Formula; Space group; System; Functional; Remark; Result
amorphous In13Ge12Se75; -; -; ML-r2SCAN; a learned potential made the glass; static dielectric constant 11.8
ordered Cd0.5Zn0.5Te0.75Se0.25 (001) surface; C2, no. 5; from the bulk band edges; ML-r2SCAN+rVV10; -; ionization potential (IP) 5.42 eV
Ca3Ge2As4; P21/c, no. 14; S_As, in the growth limit that most favours this defect; ML-r2SCAN with HSE06 band edges; further charges may be stable; formation energy with the Fermi level at midgap 0.93 eV
In0.875Ga0.125As0.8125Sb0.1875/Zn0.625Cd0.375Se on Al0.625Ga0.375Sb(001); -; -; ML-HSE06 with spin–orbit coupling; this method failed a lab check; Ev(In0.875Ga0.125As0.8125Sb0.1875) - Ev(Zn0.625Cd0.375Se) 0.77 eV
ML PbI2/Ni(111) interface; -; -; ML-r2SCAN+rVV10 with HSE06 band edges; this method failed a lab check; Schottky barrier to the conduction band -0.09 eV
MgReN3; Ama2, no. 40; -; ML-r2SCAN; -; clamped-ion permittivity ε∞ computed with the r2SCAN functional 5.22
YPt2 contact to β-Ga2O3(010); -; -; ML-r2SCAN with HSE06 band edges; this method failed a lab check; Schottky barrier to the conduction band 0.39 eV
Mg5Be6Zn10Cd4Te25; R3m, no. 160; -; ML-r2SCAN; -; incompressibility 46.6 GPa
La3Se4 contact to GaN(10-10); -; -; ML-r2SCAN; -; interfacial energy γ 1.13 J m⁻²
Sr3NiI2O9; P63/mmc; (10-10) surface; ML-r2SCAN; -; ionization potential (IP) 4.85 eV
CaThP2; R-3m, no. 166; v_Th^0, Th-rich; ML-r2SCAN+rVV10; -; E_f 7.82 eV
a-Sb0.32Te0.33Se0.35; -; -; ML-r2SCAN with HSE06's shift; "a learned potential made the glass; this method failed a lab check"; predicted Tauc gap energy ET 0.84 eV